Machine-learning estimates, not calculations

With estimated r2SCAN+rVV10, we obtain for D03 LaMg3(100) on a cubic Laves phase NdPt2(110) substrate an ideal work of separation of 2.99 J/m2.
With estimated r2SCAN+rVV10, we obtain for cubic HoTl(110) on an orthorhombic MoO3(100) substrate (remark: this method failed a lab check: work of separation) an ideal work of separation of 3.1 J/m2.